Task: estimate the ML-DFT-HSE06 result for a TlInO3(10-11) slab [R-3c] (from the bulk band edges).
Answer: ionization potential 7.5 eV

Task: estimate the ML-r2SCAN+rVV10 result for PtHfTeSe6 [P-31m].
Answer: predicted band gap 0.3 eV

Task: estimate the ML-r2SCAN+rVV10 with HSE06 band edges result for the Co(10-10)/monolayer PbI2 contact (remark: this method failed a lab check).
Answer: electron barrier -0.1 eV

Q: What does ML-r2SCAN+rVV10 give for the (331) facet of Rb2S (rubidium sulfide) [Fm-3m] (from the bulk band edges)?
A: The ionization potential is 3.4 eV.

Q: What does ML-DFT-r2SCAN give for a neutral vacant Se site in CaHfSe2 [R-3m] (Se-rich)?
A: The formation energy is 4.1 eV.

Task: estimate the ML-DFT-HSE06 result for Li18CuN6Se5O18 [P1].
Answer: predicted band gap 2.6 eV

Task: estimate the ML-r2SCAN with HSE06's shift result for amorphous Si10Te77Se13 (remark: a learned potential made the glass; this method failed a lab check).
Answer: predicted Tauc gap 0.7 eV

Q: What does ML-DFT-r2SCAN give for a MgTi3GeCSe4(10-11) slab [P63/mmc]?
A: The work function is 4.5 eV.

Task: estimate the ML-r2SCAN+rVV10 result for monolayer SnO on graphite.
Answer: unrelaxed work of separation 0.2 J/m²

Task: estimate the ML-r2SCAN+rVV10 on a learned potential's paths result for Ga vacancy (Va_Ga) diffusion in InGaS3 [P21/m] (ion charge: 2, path: the easiest).
Answer: migration barrier 1.2 eV

Q: What does ML-DFT-HSE06 give for the (130) surface of SrLaCuS3 [Cmcm] (from the bulk band edges)?
A: The ionization potential is 4.8 eV.

Q: What does ML-r2SCANh give for KNa2PO4 [Pmn21]?
A: The electronic permittivity is 2.2.

Q: What does ML-r2SCAN+rVV10, quasi-harmonic to first order give for YZrMoN3 [C2/m]?
A: The mean linear thermal expansion at 300 K by r2SCAN is 7 10⁻⁶/K.

Task: estimate the ML-DFT-r2SCAN result for NiGe3 [Imm2].
Answer: formation energy 0.0 eV/atom

Q: What does ML-DFT-r2SCAN give for a PdHfF6(10-11) slab [R-3] (from the bulk band edges)?
A: The ionization potential is 8.5 eV.

Q: What does ML-r2SCAN+rVV10 give for K3Hf3H6Cl8F16 [C2/c]?
A: The hole mass is 23 m_e.

Task: estimate the ML-r2SCAN with HSE06 band edges result for K on the Ge site in KGe2N3 [Cmc21] (remark: further charges may be stable).
Answer: transition level above valence band (0/-1) 1.5 eV

Task: estimate the ML-DFT-r2SCAN result for ZrAu6Al [C2/m].
Answer: shear modulus 31 GPa

Q: What does ML-DFT-r2SCAN give for BeSb [Pbca]?
A: The electron effective mass is 0.3 m_e.

Q: What does ML-DFT-r2SCAN give for an ordered Hf0.5Ti0.5Tl(103) slab [I4/mmm]?
A: The work function is 4.1 eV.

Q: What does ML-DFT-HSE06 give for amorphous Al0.54Si0.36La0.1O1.68 (remark: a learned potential made the glass)?
A: The predicted gap with tail states is 5.5 eV.

Task: estimate the ML-DFT-r2SCAN result for Cu2CdTiTe4 [I-42m].
Answer: electron effective mass 1.3 m_e

Q: What does ML-DFT-r2SCAN give for ErCuIn [Cm] (remark: 4f levels left out)?
A: The predicted band gap is 0.0 eV.

Q: What does ML-DFT-r2SCAN give for Sc2AlNi3Ge6N3 [P-4m2]?
A: The formation energy is -0.6 eV/atom.

Q: What does ML-DFT-r2SCAN give for a Nb6Zn7(11-26) slab [R-3m]?
A: The surface energy is 2.2 J/m2.

Task: estimate the ML-DFT-r2SCAN result for Ag2ZnSiTe3S [Cm] (remark: without LO-TO splitting).
Answer: highest zone-center phonon 446 cm-1

Q: What does ML-DFT-r2SCAN give for the (010) surface of Bi2Te3 [Cmc21]?
A: The ionization potential is 5.3 eV.

Q: What does ML-DFT-r2SCAN give for the S–Ti antisite pair in Tb2Ti2O5S2 [I4/mmm] (charge: 0)?
A: The energy to exchange two nearby atoms is 7.3 eV.

Q: What does ML-r2SCAN+rVV10 give for Fe(110)/SrHfO3(001) (remark: this method failed a lab check)?
A: The work of separation is 1.8 J/m².

Task: estimate the ML-DFT-r2SCAN result for Sr2CdZn2S5 [I-4m2].
Answer: electronic permittivity 5.3

Task: estimate the ML-r2SCAN with hybrid band edges result for amorphous Ta2Hf2O9 on GaN (remark: a learned potential made the glass; this method failed a lab check).
Answer: electron barrier 1.5 eV

Task: estimate the ML-DFT-HSE06 result for Ga2Co2AgSn3 [I4/mmm].
Answer: predicted band gap 0.0 eV